Sr2GeS4 (Pnma), neutral S vacancy, S-rich
functional: ML-r²SCAN+rVV10
E_f: 2.28 eV

silver(111) contact to WSi2N4 monolayer
functional: ML-r²SCAN+rVV10 with HSE06 band edges
remark: this method failed a lab check
n-SBH: 0.67 eV

amorphous Se48Al44Sc8 oxide
functional: an ML model of a learned potential
mass density ρ_m: 3.33 g/cm^3

platinum monogermanide (001)/copper(110) interface, fit 3
functional: ML-r²SCAN+rVV10
remark: this method failed a lab check
separation work: 2.64 J/m²

niobium tetratelluride (100)/molybdenum(110) interface
functional: ML-r²SCAN+rVV10
remark: this method failed a lab check
separation work: 2.09 J/m²

Pr2NpO5 (Pnma), (100) facet, from the bulk band edges
functional: ML-r²SCAN+rVV10
remark: 4f levels left out
VBM depth below vacuum: 3.81 eV

melt-quenched amorphous TiScN (atomic ratio Ti:Sc:N = 62:32:6)
functional: ML-DFT-r2SCAN
remark: a learned potential made the glass; the modulus is about 15% above a fully relaxed glass's
elastic modulus (E): 78 GPa

MnFeMo2O6 (Cm), (31-1) facet, from the bulk band edges
functional: ML-DFT-HSE06
VBM depth below vacuum: 5.18 eV